These calculated values have been blurred a little, so none is exact

1. monoclinic hafnium(IV) oxide, O vacancy next to a C dopant on an O site: approximate HSE06 (remark: C_O–v_O(+8) may not be converged; C_O–v_O(+6) may not be converged) (+6/+8) thermodynamic transition level above the valence band edge 1.38 eV